Throughout this document, values are a machine-learned model's estimates of what the named functional would produce, not calculations or measurements. Some random noise has been added.

System: the 1NN complex of the Bi_O substitutional defect with the Ta interstitial in GeO2 (P42/mnm); functional: ML-predicted HSE06; neutral complex binding energy: 0.5 eV.
Note on the Mg(0001)/V-ended V3Si(001) (A15 structure) stack with 3.7e14 atoms/cm² of S between the layers (remark: this method has passed no lab check, and failed one on pairs that react): impurity-modified work of separation with ML-predicted r2SCAN+rVV10 is 1.5 J/m².
Going by ML-predicted r2SCAN+rVV10, the separation energy per unit area (after relaxation, impurity kept on the side that minimizes the energy) for W(110) on LaAlO3(10-14) (rhombohedral perovskite structure) with H impurities at 1.2e15 cm⁻² trapped beneath the film (remark: this method failed a lab check: a work of adhesion's change between two substrates) should be 1.1 J/m2.
Modelling the 1NN complex of Ni substituting for Al with Sb substituting for As in AlAs with ML-predicted HSE06, one finds that the pair binding energy (neutral charge states, negative if unbound) is about 0.56 eV.
Evaluating the impurity-modified work of separation for a layer of NiAl(110) on a substrate of NiSi2(110) (fluorite structure) with O at an areal density of 7.8 nm^-2 sandwiched between them (remark: not checked against measurements) with ML-predicted r2SCAN gives about 0.98 J/m².
Note that the ML-predicted r2SCAN best-site segregation energy (interface minus semiconductor interior) for a substitutional N atom located at the Si(001)/HfB2 boundary (remark: an idealized interface) is -3.7 eV.
If ML-predicted HSE06 is used for a complex of the La-on-Mg substitution and P on the O sublattice at nearest-neighbour separation in MgO, the resulting complex binding energy (sum of the two neutral formation energies minus that of the neutral pair) is 4.44 eV.
In the case of the BaSi/Ge(111) interface with a single N interstitial (remark: an idealized interface), the best-site segregation energy from ML-predicted r2SCAN is -2.9 eV.
Density functional theory with ML-predicted r2SCAN puts the segregation energy per dopant atom for the Be_Si substitutional defect located at the SiGe(110)/PdSi boundary (remark: an idealized interface) at -1.26 eV.
Turning to the Pt(001)-on-Pd2Si(11-21) (Fe2P structure) interface carrying Zr at a coverage of 3/4 ML (remark: this method has passed no lab check, and failed one on pairs that react), the ML-predicted r2SCAN+rVV10 work of separation (relaxed, with the impurity staying on whichever surface gives the lower energy) amounts to 4.0 J/m².
ML-predicted r2SCAN puts the segregation energy (final minus initial energy as the dopant leaves the semiconductor interior for the best interface site) for the Mg_Si substitutional defect at the interface of Si(001) with an overlayer of Be5Au (relaxed from COD 1510596) (remark: an idealized interface) at -2.5 eV.
For the Pt(001)/delafossite-type PtCoO2(01-12) boundary decorated with O at 7.2 atoms per nm² (remark: not checked against measurements), ML-predicted r2SCAN gives the relaxed separation work (lower of the values for leaving the impurity on the film or on the substrate) as 1.7 J/m².
Here the relaxed separation work (lower of the values for leaving the impurity on the film or on the substrate) for Ru(0001)/HfO2(001) (tetragonal zirconia structure) with an amount of O equivalent to 0.17 ML between film and substrate (remark: not checked against measurements) is given by ML-predicted r2SCAN as 1.35 J/m2.
ML-predicted r2SCAN | a film of Na(110) on Sc2O3(110) (bixbyite structure) with 12.5 atoms/nm² of S at the interface (remark: not checked against measurements) | work of separation after relaxation | about 0.04 J/m²
In the case of VN(110) (rock salt structure) covered first with B at 1.67 monolayer coverage and then with Au(001) (remark: not checked against measurements), the work of separation (relaxed, with the impurity staying on whichever surface gives the lower energy) from ML-predicted r2SCAN is about 1.7 J/m2.
For a single Ru interstitial with Sb occupying one Ca site as its nearest neighbour in fluorite CaF2, the neutral-pair binding energy (positive when the pair is more stable than its separate neutral parts) expected from ML-predicted HSE06 is about 2.0 eV.
